Rough figures, taken from calculations and perturbed at random.

Density functional theory with approximate r2SCAN puts the trap level E_t − E_v (4+/3+) for a N dopant on an O site in MgO (remark: N_O(+4) may not be converged) at about -0.8 eV.
If you need the trap level E_t − E_v (3+/2+) for a Mg dopant on a Sc site adjacent to a N dopant on an O site in cubic Sc₂O₃ (Ia3̄), approximate PBE0 gives about 1.03 eV.
The short answer is that the approximate HSE06 trap level E_t − E_v (+/0) for Sr on Hf's site next to Ti on Hf's site in HfZrO4 (Pc, an ordered alloy) (remark: the host may rearrange around Sr_Hf–Ti_Hf(+1); a lower state of Sr_Hf–Ti_Hf(+1) may be missing; the host may rearrange around Sr_Hf–Ti_Hf(0)) is about 0.50 eV.
We consider a C dopant on an O site adjacent to a Nb dopant on a Hf site in monoclinic HfO₂, for which the approximate HSE06 trap level E_t − E_v (−/2−) is 4.9 eV.
Applied to a C dopant on a N site adjacent to a missing N atom in GaN, approximate HSE06 gives the trap level E_t − E_v (2+/0) as about 0.98 eV.
The table lists the approximate PBE0 trap level E_t − E_v (2−/3−) for an Y dopant on an Al site adjacent to a missing Al atom in AlN (remark: Y_Al–v_Al can rearrange into a lower defect) as about 2.91 eV.
For a Si dopant on an Al site adjacent to a missing O atom in rhombohedral LaAlO₃, the approximate PBE0 trap level E_t − E_v (2+/+) is 3.48 eV.
Density functional theory with approximate PBE0 puts the trap level E_t − E_v (0/−) for a Ca dopant on a Zr site adjacent to an Y dopant on a Zr site in m-ZrO₂ (remark: the host may rearrange around Ca_Zr–Y_Zr(0); the host may rearrange around Ca_Zr–Y_Zr(-1)) at about 1.54 eV.
What does approximate r2SCAN give for the trap level E_t − E_v (2+/0) of a S dopant on an As site adjacent to a missing As atom in GaAs (remark: the host may rearrange around S_As–v_As(0); S_As–v_As can rearrange into a lower defect)? about 0.17 eV.
When a Sr dopant on a Hf site adjacent to a Cu interstitial defect in monoclinic HfO₂ (P2₁/c) is treated with approximate PBE0, the trap level E_t − E_v (2+/+) is about 1.02 eV.
For the trap level E_t − E_v (2+/+) of a C dopant on an O site adjacent to a Ti dopant on an In site in bixbyite In₂O₃ (Ia3̄), approximate HSE06 yields 2.43 eV.
